Estimated by a model fitted to DFT

orthorhombic P2O5(100) deposited on cubic BAs(110)
functional: surrogate r2SCAN+rVV10
interfacial work of separation: 0.4 J m⁻²

Nb(110) on a Ti5Si3(10−10) substrate
functional: surrogate r2SCAN+rVV10
remark: this method has passed no lab check, and failed one on pairs that react
interfacial work of separation: 4.1 J m⁻²

hexagonal TaB2(10-11) deposited on orthorhombic Pd3S(001)
functional: surrogate r2SCAN+rVV10
interfacial work of separation: 2.9 J m⁻²

I4/mmm TaNi2(001) on Fm-3m Li2Te(111)
functional: surrogate r2SCAN+rVV10
remark: this method failed a lab check: work of separation
interfacial work of separation: 1.2 J m⁻²

tetragonal LaOF(001) deposited on sillenite Bi12SiO20(110)
functional: surrogate r2SCAN+rVV10
interfacial work of separation: 0.8 J m⁻²

orthorhombic ScGe2(021) deposited on cubic CdS(110)
functional: surrogate r2SCAN+rVV10
remark: this method failed a lab check: work of separation
interfacial work of separation: 1 J m⁻²

P63/mmc BaNiO3(10-10) on P63mc AlN(0001)A
functional: surrogate r2SCAN+rVV10
interfacial work of separation: 1.4 J m⁻²

cubic YMg(100) deposited on α-Ti3SiC2(0001)
functional: surrogate r2SCAN+rVV10
interfacial work of separation: 3.5 J m⁻²

Y(0001) on a BaWO4(001) substrate
functional: surrogate r2SCAN+rVV10
remark: this method failed a lab check: a work of adhesion's change between two substrates
interfacial work of separation: 1.3 J m⁻²

Pm-3m TbZn(110) on R-3c InBO3(10-11)
functional: surrogate r2SCAN+rVV10
remark: this method failed a lab check: work of separation
interfacial work of separation: 2.6 J m⁻²

F-43m BN(110) on Fm-3m NaBr(110)
functional: surrogate r2SCAN+rVV10
interfacial work of separation: 0.3 J m⁻²

orthorhombic BaBr2(100) deposited on monoclinic TaON(100)
functional: surrogate r2SCAN+rVV10
interfacial work of separation: 0.9 J m⁻²

β′-NbRu(101) deposited on orthorhombic ScSi(111)
functional: surrogate r2SCAN+rVV10
interfacial work of separation: 3.5 J m⁻²

tetragonal ZrSiSe(001) deposited on tetragonal ZnGa2S4(100)
functional: surrogate r2SCAN+rVV10
remark: this method failed a lab check: work of separation
interfacial work of separation: 0.3 J m⁻²

monoclinic BiVO4(010) deposited on cubic LaN(100)
functional: surrogate r2SCAN+rVV10
interfacial work of separation: 1.4 J m⁻²

R-3 CrCl3(0001) on P-3m1 La2O3(0001)
functional: surrogate r2SCAN+rVV10
interfacial work of separation: 0.3 J m⁻²

Pb(111) on Ga-ended Ti2GaC(0001) (211 MAX structure)
functional: surrogate r2SCAN+rVV10
remark: this method has passed no lab check, and failed one on pairs that react
interfacial work of separation: 1.3 J m⁻²

Cu(001) on a ZrSi(111) substrate
functional: surrogate r2SCAN+rVV10
remark: this method has passed no lab check, and failed one on pairs that react
interfacial work of separation: 2.9 J m⁻²

fcc Ni(100) deposited on cubic BaO(100)
functional: surrogate r2SCAN+rVV10
remark: this method failed a lab check: work of separation
interfacial work of separation: 0.8 J m⁻²

tetragonal YSi2(101) deposited on tetragonal PtS(101)
functional: surrogate r2SCAN+rVV10
remark: this method failed a lab check: work of separation
interfacial work of separation: 2.1 J m⁻²

orthorhombic Ni2Ge(100) deposited on TaN(10-10) [P-6m2]
functional: surrogate r2SCAN+rVV10
interfacial work of separation: 1.7 J m⁻²

Fm-3m GdSb(100) on P4/mbm Mo3B2(201)
functional: surrogate r2SCAN+rVV10
interfacial work of separation: 2.6 J m⁻²

cubic LaPb3(100) deposited on MAX-phase Ti2AlN(0001)
functional: surrogate r2SCAN+rVV10
interfacial work of separation: 2.9 J m⁻²

Ir(001) on Hf-ended SrHfO3(010) (orthorhombic perovskite structure)
functional: surrogate r2SCAN+rVV10
remark: this method failed a lab check: a work of adhesion's change between two substrates
interfacial work of separation: 1.8 J m⁻²

Pnma LaScO3(001) on F-43m ZnSe(100)
functional: surrogate r2SCAN+rVV10
interfacial work of separation: 0.9 J m⁻²

Cmcm ScSi(010) on I-42d CuAlSe2(110)
functional: surrogate r2SCAN+rVV10
remark: this method failed a lab check: work of separation
interfacial work of separation: 1.4 J m⁻²

tetragonal AlInAs2(100) [zincblende (110)] deposited on antifluorite K2Te(110)
functional: surrogate r2SCAN+rVV10
interfacial work of separation: 0.6 J m⁻²

cubic TiN(100) deposited on cubic HoTe(100)
functional: surrogate r2SCAN+rVV10
interfacial work of separation: 1.1 J m⁻²

Im-3m Nb(100) on Cmcm YGe(010)
functional: surrogate r2SCAN+rVV10
interfacial work of separation: 2.9 J m⁻²

trigonal SrZn2P2(0001) deposited on trigonal SrMg2N2(0001)
functional: surrogate r2SCAN+rVV10
interfacial work of separation: 1.1 J m⁻²

orthorhombic Ba2ZnSb2(010) deposited on rhombohedral BaGeF6(10-10)
functional: surrogate r2SCAN+rVV10
interfacial work of separation: 0.4 J m⁻²

Cmcm LaRh(010) on R-3m RbLaSe2(10-14)
functional: surrogate r2SCAN+rVV10
remark: this method failed a lab check: work of separation
interfacial work of separation: 0.7 J m⁻²